Neural-network predictions for materials that may not exist.

We ran ML-r²SCAN+rVV10 with HSE06 band edges on a Cu(100)/tetragonal ZrO2(001) stack (remark: this method failed a lab check) and found that its barrier height Φ_Bn is 1.07 eV.

When a NbSe2(0001)/Ba3V2O8(01-12) stack is calculated with ML-r²SCAN+rVV10 with HSE06 band edges (remark: this method failed a lab check), the barrier height Φ_Bn is 3.78 eV.

We ran ML-r²SCAN+rVV10 with HSE06 band edges on an YMg(100)/YScO3(100) stack (remark: this method failed a lab check) and found that its barrier height Φ_Bn is 1.62 eV.

We ran ML-r²SCAN+rVV10 with HSE06 band edges on a PtSi(100)/Cr2O3(10-11) stack (remark: this method failed a lab check) and found that its barrier height Φ_Bn is 1.89 eV.

We ran ML-r²SCAN+rVV10 with HSE06 band edges on a TiSi2(111) (Fddd)/YScO3(001) stack (remark: this method failed a lab check) and found that its barrier height Φ_Bn is 2.61 eV.

We ran ML-r²SCAN+rVV10 with HSE06 band edges on Fd-3m LaMg2(111) on Pnma BeAl2O4(100) (remark: this method failed a lab check) and found that its barrier height Φ_Bn is 3.71 eV.

We ran ML-r²SCAN+rVV10 with HSE06 band edges on a Ti(10-11)/orthorhombic BiVO4(010) stack (remark: this method failed a lab check) and found that its barrier height Φ_Bn is 0.32 eV.

We ran ML-r²SCAN+rVV10 with HSE06 band edges on a Ta2Si(101)/InGaZnO4(11-20) stack (remark: this method failed a lab check) and found that its barrier height Φ_Bn is -0.03 eV.

We ran ML-r²SCAN+rVV10 with HSE06 band edges on a PtSn2(111)/Fe3PSe4(010) (Pmn21) stack (remark: this method failed a lab check) and found that its barrier height Φ_Bn is 0.81 eV.

We ran ML-r²SCAN+rVV10 with HSE06 band edges on a TiSe2(0001)/Na2Te(111) stack (remark: this method failed a lab check) and found that its barrier height Φ_Bn is 2.56 eV.

We ran ML-r²SCAN+rVV10 with HSE06 band edges on a TiSi2(010) (Cmcm)/CoAl2O4(100) stack (remark: this method failed a lab check) and found that its barrier height Φ_Bn is 2.70 eV.

When a Sc5Ge3(0001)/BaPdS2(110) stack is calculated with ML-r²SCAN+rVV10 with HSE06 band edges (remark: this method failed a lab check), the barrier height Φ_Bn is 0.01 eV.

We ran ML-r²SCAN+rVV10 with HSE06 band edges on a hexagonal C(0001)/YOF(0001) stack (remark: this method failed a lab check) and found that its barrier height Φ_Bn is 3.66 eV.

When Pm-3m Ni3Ge(111) on I-4 ZnGa2Se4(100) is calculated with ML-r²SCAN+rVV10 with HSE06 band edges (remark: this method failed a lab check), the barrier height Φ_Bn is 1.34 eV.

We ran ML-r²SCAN+rVV10 with HSE06 band edges on a Hf5Si3(0001)/CuInO2(01-12) stack (remark: this method failed a lab check) and found that its barrier height Φ_Bn is 0.14 eV.

When P4/mmm MnPt(101) on I4/mcm BaTe2(100) is calculated with ML-r²SCAN+rVV10 with HSE06 band edges (remark: this method failed a lab check), the barrier height Φ_Bn is 1.04 eV.